| Crystal | Symmetry | System | Method | Remark | Result |
|---|---|---|---|---|---|
| amorphous SiMgTiOxNy (Si:Mg:Ti = 90:7:3, O:N = 89:11) | - | - | ML-r²SCAN | a learned potential made the glass | predicted band gap E_g including band-tail states 2.9 eV |
| Mo3K5Cs2O13 | P2/c | (10-1)-oriented surface | ML-r2SCAN+U | - | surface energy 0.3 J/m^2 |
| BeNi4Hf | F-43m | (110)-oriented surface | ML-r²SCAN | - | surface energy 2.4 J/m^2 |
| Er4Ga3Ge3Rh18 | I-42m | (100)-oriented surface | ML-r²SCAN | - | surface energy 1.9 J/m^2 |
| MgIn4P4Te | P1 | - | ML-r²SCAN | - | electronic contribution to the dielectric constant 9 |
| PtNa2Si4O11 | I4/m | - | ML-r²SCAN | - | effective hole mass 5 m₀ |
| a-ZrO2 with a W3Pt metal gate | - | - | ML-r²SCAN | a learned potential made the glass | unrelaxed W_sep 3.0 J/m^2 |
| amorphous C51Hf24Ta13Sr12 oxide | - | - | ML-r²SCAN | a learned potential made the glass | DC dielectric constant 10 |